Estimates, from a fitted model

ML-estimated static dielectric constant
Cl$_4$GaKO$_{12}$ (#2) | 5.7
LaZrTaO6 | 38
Ca0.9Sr0.1TiTe3 | 30
KGa$_9$O$_{14}$ | 11
Cu$_{0.48}$Sr$_{0.52}$MnO$_3$ | 15
Gd$_2$Ti$_2$SiO$_9$ | 25
Ba$_2$SmNbSe$_6$ | 30
Ca$_2$ScO$_3$Cl | 14
BaCl$_{0.08}$Br$_{1.92}$ | 9
Ti$_2$NaInO$_6$ | 36
CaYbSn$_3$O$_8$(OH) | 17
Be$_{0.1}$Mg$_{0.9}$O | 10
CoGeWO$_6$ | 17
Ca2Te3O8 | 12
TmScO$_3$ | 23
PbSnSiO6 | 14
Sr$_5$Nb$_{0.9}$V$_{3.1}$O$_{15}$ | 12
Na$_3$Ta$_{0.7}$P$_{0.3}$Y$_{0.076}$O$_{4.115}$ (#15) | 11
CaW$_{0.95}$Mo$_{0.05}$O$_4$ (#88) | 10
AlGe | 27
CuSe$_6$O$_{13}$ | 10
Ca$_2$DyCrPbO$_7$ | 18
Ni$_2$Si$_{0.95}$Ge$_{0.05}$O$_4$ | 7.5
SrZrAl$_{24}$C$_9$N$_{14}$ | 14
W$_7$(PS$_4$)$_6$ | 10
P42/mnm Ge0.95Si0.05O2 | 14
ZnFeSe$_2$ | 11
PbSn$_{0.31}$Ti$_{0.69}$O$_3$ | 440
YSn9N13 | 19
In$_4$S$_3$ | 26
HO$_2$Pr | 18
Ba$_{1.84}$Sr$_{0.16}$LuNbO$_6$ | 39